Rough figures, taken from calculations and perturbed at random.

The table lists the approximate r²SCAN+rVV10 with HSE06 band edges valence band offset of SrSnO3 with respect to BaSrTi2O6 for the SrSnO3(010)/BaSrTi2O6(110) [perovskite (100)] interface as -0.9 eV.
The approximate r²SCAN+rVV10 with HSE06 band edges prediction for the valence band offset of AlSb with respect to Ba2BiSbO6 of the AlSb(110)/Ba2BiSbO6(10-14) interface is 1.09 eV.
For reference, the approximate r²SCAN+rVV10 with HSE06 band edges valence band offset of ZnO with respect to FeS2 for the ZnO(11-20)/FeS2(100) interface is about -0.6 eV.
The approximate r²SCAN+rVV10 with HSE06 band edges functional places the valence band offset of Ge2ON2 with respect to ZrSiO4 for the Ge2ON2(110)/ZrSiO4(110) interface at about 2.0 eV.
When the tetragonal ZrO2(001)/Ba3SiO5(001) interface is treated with approximate r²SCAN+rVV10 with HSE06 band edges, the valence band offset of ZrO2 with respect to Ba3SiO5 is about -2.27 eV.
Property: valence band offset of Bi2Te3 with respect to ZnTe; system: the Bi2Te3(0001)/ZnTe(111)B interface; approximate r²SCAN+rVV10 with HSE06 band edges value: -1.11 eV.
The table lists the approximate r²SCAN+rVV10 with HSE06 band edges valence band offset of Ga2AsP with respect to YCrO3 for the Ga2AsP(100) [zincblende (110)]/YCrO3(001) interface as 1.6 eV.
Approximate r²SCAN+rVV10 with HSE06 band edges predicts the valence band offset of SiO2 with respect to Sb2Te3 for I-42d SiO2(110) on R-3m Sb2Te3(0001) to be about -4.7 eV.
For the valence band offset of ZnIn2Te4 with respect to SiSe2 for the ZnIn2Te4(100)/SiSe2(010) interface, the approximate r²SCAN+rVV10 with HSE06 band edges value is 0.32 eV.
Within approximate r²SCAN+rVV10 with HSE06 band edges, the valence band offset of MoS2 with respect to Lu2Si2O7 for the rhombohedral MoS2(0001)/Lu2Si2O7(110) interface comes to 2.49 eV.
When the SrCaSi(001)/HfS2(0001) interface is treated with approximate r²SCAN+rVV10 with HSE06 band edges, the valence band offset of SrCaSi with respect to HfS2 is about 1.4 eV.
